At the ML-r²SCAN level, Pd<sub>7</sub>AsP<sub>2</sub> (No. 21) shows a plasma frequency of 3.78 eV.
According to ML-r²SCAN, PtInSb (P4/nmm) has a plasma frequency of 5.52 eV.
At the ML-r²SCAN+rVV10 level, V<sub>6</sub>CrRu (No. 200) shows a plasma frequency of 3.85 eV.
According to ML-r²SCAN, ScRh<sub>2</sub>Pb (No. 225) has a plasma frequency of 4.18 eV.
At the ML-r²SCAN level, W2Ir8Pd (C2/m) shows a plasma frequency of 4.12 eV.
At the ML-r²SCAN level, La3HoAlV6Zn27 (R3m) shows a plasma frequency of 1.89 eV.
At the ML-r²SCAN level, Ba<sub>9</sub>La<sub>3</sub>Ga<sub>3</sub>Ag<sub>7</sub> (No. 194) shows a plasma frequency of 1.41 eV.
At the ML-r²SCAN level, Nb3IrPt2 (P4/mmm) shows a plasma frequency of 6.38 eV.
At the ML-r²SCAN level, La2Fe2C3 (C2/m) shows a plasma frequency of 1.83 eV.
At the ML-r²SCAN level, U3Ga2Sn3Ru (P-1) shows a plasma frequency of 1.77 eV.
According to ML-r²SCAN, NiAuSn (No. 216) has a plasma frequency of 7.54 eV.
At the ML-r²SCAN level, Sc<sub>2</sub>CoAu (No. 123) shows a plasma frequency of 4.67 eV.
According to ML-r²SCAN, GdTiZn (No. 139) has a plasma frequency of 2.73 eV.
According to ML-r²SCAN+rVV10, Ba<sub>5</sub>Ca<sub>3</sub>MgAuN<sub>3</sub>O (No. 123) has a plasma frequency of 1.86 eV.
At the ML-r²SCAN level, Ca<sub>3</sub>Sc<sub>3</sub>P<sub>5</sub> (No. 187) shows a plasma frequency of 1.32 eV.
According to ML-r²SCAN, MgMn<sub>6</sub>Pt<sub>6</sub> (No. 44) has a plasma frequency of 2.38 eV.
According to ML-r²SCAN, CaMg2Zn (Cmcm) has a plasma frequency of 4.94 eV.
At the ML-r²SCAN level, Ni<sub>3</sub>Mo<sub>7</sub>Ru<sub>21</sub>C (No. 1) shows a plasma frequency of 3.07 eV.
At the ML-r²SCAN level, La<sub>3</sub>Al<sub>4</sub>Ni<sub>8</sub>Ru<sub>3</sub> (No. 62) shows a plasma frequency of 1.95 eV.
At the ML-r²SCAN level, Ba3Ag2In9 (Immm) shows a plasma frequency of 3.24 eV.
At the ML-r²SCAN level, NiZrPdZn (No. 99) shows a plasma frequency of 4.60 eV.
At the ML-r²SCAN level, ZrGa<sub>3</sub>Co<sub>6</sub> (No. 47) shows a plasma frequency of 2.72 eV.
At the ML-r²SCAN level, Ir<sub>3</sub>Si<sub>4</sub> (No. 62) shows a plasma frequency of 3.18 eV.
According to ML-r²SCAN+rVV10, La3PS2 (C2/m) has a plasma frequency of 4.36 eV.
At the ML-r²SCAN level, La<sub>4</sub>PdIn (No. 216) shows a plasma frequency of 1.56 eV.
According to ML-r²SCAN, La2IrRhGa4 (Amm2) has a plasma frequency of 3.84 eV.
According to ML-r²SCAN, Ca2Mg2Zn6F19 (P3m1) has a plasma frequency of 1.67 eV.
According to ML-r²SCAN, Ca<sub>9</sub>Mg<sub>6</sub>Cd<sub>5</sub>Ge<sub>10</sub> (No. 150) has a plasma frequency of 0.89 eV.
At the ML-r²SCAN level, Sc<sub>2</sub>Ni<sub>12</sub>As<sub>7</sub> (No. 174) shows a plasma frequency of 2.00 eV.
At the ML-r²SCAN level, BaAgGe<sub>2</sub>Pt (No. 8) shows a plasma frequency of 4.22 eV.
According to ML-r²SCAN, Ti2CoAl4Ge2 (I4/mmm) has a plasma frequency of 3.20 eV.
According to ML-r²SCAN, V5W6Mo (Immm) has a plasma frequency of 6.88 eV.